formula & space group & case & method & remark & result \\
\hline
Bi₂Au₂La(111) slab & No. 11 & - & ML-r²SCAN & - & work function 3.91 eV \\
ScNa₂FrSe₃O₁₁ & No. 14 & - & ML-r2SCAN+rVV10 & - & formation energy from the elements -1.66 eV/atom \\
BaCo2P2 & I4/mmm & neutral Co vacancy, Co-rich & ML-r²SCAN & - & ΔEf 1.32 eV \\
(SnO₂)₀.₄₈₅(ZnO)₀.₃₀₃(Ga₂O₃)₀.₁₂₁(In₂O₃)₀.₀₉₁ glass & - & - & ML-r²SCAN & a learned potential made the glass & static relative permittivity εr 14.3 \\